Surrogate-model predictions

Pm-3m SrMg(100) on Fm-3m NdSb(100) / surrogate r²SCAN+rVV10 / interfacial work of separation: 1.04 J m-2
tetragonal Mo2N(001)/cubic CsCl(110) interface / surrogate r²SCAN+rVV10 (remark: this method failed a lab check: work of separation) / interfacial work of separation: 0.55 J m-2
Cu(111) on V-ended V3Si(001) (A15 structure) / surrogate r²SCAN+rVV10 (remark: this method has passed no lab check, and failed one on pairs that react) / interfacial work of separation: 3.2 J m-2
P-3m1 AgScSe2(0001) on I4/mmm Ca4As2O(101) / surrogate r²SCAN+rVV10 / interfacial work of separation: 1.63 J m-2
face-centered cubic Ag(100)/cubic BaZrO3(110) interface / surrogate r²SCAN+rVV10 (remark: this method failed a lab check: work of separation) / interfacial work of separation: 0.84 J m-2
Fm-3m Ag(100) on Pnma PtSi(011) / surrogate r²SCAN+rVV10 / interfacial work of separation: 2.12 J m-2
cubic GaAs(110)/zinc-blende AgI(110) interface / surrogate r²SCAN+rVV10 / interfacial work of separation: 0.39 J m-2
tetragonal TiH2(101)/antiperovskite Ti3AlC(100) interface / surrogate r²SCAN+rVV10 / interfacial work of separation: 2.82 J m-2
body-centered cubic Na(100)/hexagonal Pm(0001) interface / surrogate r²SCAN+rVV10 / interfacial work of separation: 0.82 J m-2
tetragonal PaAs2(001)/α-Ti3AlC2(0001) interface / surrogate r²SCAN+rVV10 / interfacial work of separation: 3.1 J m-2
tetragonal CoPt(001)/B2 HoHg(100) interface / surrogate r²SCAN+rVV10 / interfacial work of separation: 4.26 J m-2
tetragonal V3B2(201)/orthorhombic BaZnF4(010) interface / surrogate r²SCAN+rVV10 (remark: this method failed a lab check: work of separation) / interfacial work of separation: 0.91 J m-2
CuPd(110) on Al2SiO5(101) (andalusite structure) / surrogate r²SCAN+rVV10 (remark: this method failed a lab check: a work of adhesion's change between two substrates) / interfacial work of separation: 0.82 J m-2
P21/c Pb2O3(10-2) on Fdd2 Au2O3(010) / surrogate r²SCAN+rVV10 / interfacial work of separation: 1.75 J m-2
Fm-3m Co(100) on P-3m1 SiTe2(10-10) / surrogate r²SCAN+rVV10 / interfacial work of separation: 2.63 J m-2
tetragonal HgCdTe2(112) [zincblende (110)]/cubic HfPdSn(100) interface / surrogate r²SCAN+rVV10 / interfacial work of separation: 1.42 J m-2
Im-3m Cr(110) on I-42d CuAlS2(110) / surrogate r²SCAN+rVV10 (remark: this method failed a lab check: work of separation) / interfacial work of separation: 2.04 J m-2
B2 HoHg(111)/cubic Laves phase YPt2(111) interface / surrogate r²SCAN+rVV10 / interfacial work of separation: 3.75 J m-2
face-centered cubic Au(111)/tetragonal CaMoO4(001) interface / surrogate r²SCAN+rVV10 (remark: this method failed a lab check: work of separation) / interfacial work of separation: 0.5 J m-2
hexagonal NbSi2(0001)/cubic ScSb(100) interface / surrogate r²SCAN+rVV10 / interfacial work of separation: 2.09 J m-2
Cr(110)–Sr-ended SrHfO3(010) (orthorhombic perovskite type) interface / surrogate r²SCAN+rVV10 (remark: this method failed a lab check: a work of adhesion's change between two substrates) / interfacial work of separation: 1.38 J m-2
Pm-3m SrTl(100) on P21/c Co2Al9(001) / surrogate r²SCAN+rVV10 / interfacial work of separation: 1.87 J m-2
TaN(10-10) (P-62m)/Chevrel-phase Mo3Te4(01-12) interface / surrogate r²SCAN+rVV10 / interfacial work of separation: 1.52 J m-2
MAX-phase Ti2GaN(0001)/t-HfO2(001) interface / surrogate r²SCAN+rVV10 (remark: this method failed a lab check: work of separation) / interfacial work of separation: 3.18 J m-2
Fm-3m Co(111) on Fm-3m LaTe(100) / surrogate r²SCAN+rVV10 / interfacial work of separation: 2.04 J m-2
cubic TmAu(111)/tetragonal Ba2SnO4(001) interface / surrogate r²SCAN+rVV10 (remark: this method failed a lab check: work of separation) / interfacial work of separation: 1.4 J m-2
face-centered cubic Ag(110)/monoclinic NbAs2(001) interface / surrogate r²SCAN+rVV10 / interfacial work of separation: 1.95 J m-2
I4/m Hf5Te4(110) on C2/c LaNbO4(010) / surrogate r²SCAN+rVV10 (remark: this method failed a lab check: work of separation) / interfacial work of separation: 0.89 J m-2
cubic SrPd2(100)/face-centered cubic Rh(100) interface / surrogate r²SCAN+rVV10 / interfacial work of separation: 3.49 J m-2
fcc Cu(111)/rhombohedral Bi4Te3(10-11) interface / surrogate r²SCAN+rVV10 (remark: this method failed a lab check: work of separation) / interfacial work of separation: 1.6 J m-2
P4/mbm Ta3B2(111) on C2/m MgMoO4(110) / surrogate r²SCAN+rVV10 (remark: this method failed a lab check: work of separation) / interfacial work of separation: 1.88 J m-2
Sr(111)–SiC(110) (zinc blende structure) interface / surrogate r²SCAN+rVV10 (remark: this method failed its lab check) / interfacial work of separation: 2.01 J m-2